Machine-learning estimates, not calculations

P4mm BaTiO3(100) on P-43m Cu3VSe4(100) | surrogate r2SCAN+rVV10 | interfacial work of separation 0.99 J/m²
Pm-3m TiRu(111) on I41/a CaZnF4(001) | surrogate r2SCAN+rVV10 (remark: this method failed a lab check: work of separation) | interfacial work of separation 1.53 J/m²
hexagonal Be(10-11) deposited on cubic ScSe(100) | surrogate r2SCAN+rVV10 | interfacial work of separation 1.5 J/m²
orthorhombic HfSi$_{2}$(001) deposited on tetragonal Ba$_{2}$PbO$_{4}$(110) | surrogate r2SCAN+rVV10 (remark: this method failed a lab check: work of separation) | interfacial work of separation 2.78 J/m²